ML-r2SCAN predicts that MgZnSi2As4 in Pc has a clamped-ion permittivity ε_∞ computed with the r2SCAN functional of 9.9.
ML-r2SCAN gives rhombohedral Cs8AuTl3In5Ga3 in R-3, rhombohedral a clamped-ion permittivity ε_∞ computed with the r2SCAN functional of 9.8.
ML-RPBE predicts that orthorhombic Mg3Ir(001) surface in Pnma, orthorhombic has a DFT-RPBE adsorption energy E_ads of H of -0.35 eV.
ML-r2SCAN+rVV10 gives P4mm PbTiO3(100) on Pmc21 ScAlN2(100) [wurtzite (11-20)], fit 2 (remark: this method failed a lab check) a work per unit area to separate the interface into two free surfaces of 2.37 J/m^2.
ML-r2SCAN gives the interface between ScCu2Ga and CdSe(0001) a specific interfacial energy of -0.95 J/m^2.
ML-HSE06 predicts that trigonal MgAl2CS2 in P-3m1, trigonal has an optical dielectric constant of 5.65.
ML-r2SCAN+rVV10 predicts that orthorhombic NaSrGaSe3 in Immm, orthorhombic has a ΔE_f of -1.40 eV per atom.
ML-r2SCAN with HSE06 band edges predicts that V3Ir on Ge(001) (remark: this method failed a lab check) has an n-type Schottky barrier height of 0.59 eV.
ML-r2SCAN predicts that Ti2VPt in Ama2 has an unscreened plasma frequency of 2.48 eV.
ML-HSE06 + spin-orbit coupling predicts that the InGaP (In fraction 0.8125)–In0.3125Al0.6875As0.625Sb0.375 heterointerface on a (001) GaAs0.3125Sb0.6875 substrate (remark: this method failed a lab check) has a ΔE_v (first layer relative to the second layer) of -0.36 eV.
ML-r2SCAN+rVV10 with HSE06 band edges gives a film of Pb(111) on BeAl2O4(100) an n-type Schottky barrier height of 4.86 eV.
ML-r2SCAN gives monoclinic RbH5P2O8 (rubidium pentahydrogen bis(phosphate)) in C2/c, monoclinic a compression modulus of 19.6 GPa.
ML-HSE06 gives monoclinic InZnGaF7 in P21/c, monoclinic an estimated VBM–CBM gap of 2.91 eV.
ML-HSE06 gives rhombohedral WTeO6 in R-3, rhombohedral a static dielectric constant κ of 42.9.
ML-r2SCAN predicts that triclinic KRb6Ca2F11 in P-1, triclinic has a m_h* of 15.7 m_0.
ML-r2SCAN predicts that dilute-limit Sn incorporation in hexagonal Fe (elemental iron) in P63/mmc, hexagonal has a solution enthalpy referenced to the pure solute element of 0.64 eV.
ML-PBEsol gives hexagonal YZrNi4P4 in P-6, hexagonal a ρ(300 K) of 61 μΩ·cm.
ML-r2SCAN+rVV10 with HSE06 band edges gives R-3m Sb(01-15) on Ia-3 Dy2O3(110) (remark: this method failed a lab check; 4f levels left out) an n-type Schottky barrier height of 2.48 eV.
ML-HSE06 predicts that triclinic C14H14N4O2 in P-1, triclinic has an estimated VBM–CBM gap of 3.59 eV.
ML-r2SCAN+rVV10 gives monoclinic SbS2 in C2/m, monoclinic a CBM effective mass of 0.39 m_0.
ML-r2SCAN+rVV10 predicts that a film of Pd(111) on ε-TaN-structured TaN(10−11) (remark: this method failed a lab check) has a reversible work per unit area to separate the interface into two free surfaces of 3.66 J/m^2.
ML-r2SCAN predicts that CuGa31 in Cm has a ΔE_f of 0.06 eV per atom.
ML-r2SCAN+rVV10 with HSE06 band edges predicts that a film of Pt(111) on PbWO4(101) has an n-type Schottky barrier height of 2.75 eV.
ML-r2SCAN+rVV10 with HSE06 band edges gives an A15 Nb3Au(110) contact on rhombohedral CuGaO2(01-12) (remark: this method failed a lab check) an n-type Schottky barrier height of 0.79 eV.